Estimates from a network trained on simulations for real and hypothetical materials.

ML-r²SCAN+rVV10 predicts that MoWSe2S2 (Cm) (temperature: 300) has an isotope-pure κ_ph at T = 300 K, averaged over directions (BTE, r2SCAN) of 55 W/(m K).
ML-r²SCAN predicts that a (101̄) slab of Zn₈Ta₇O₂₄(PO₄) (Pm) has an IP of 6.97 eV.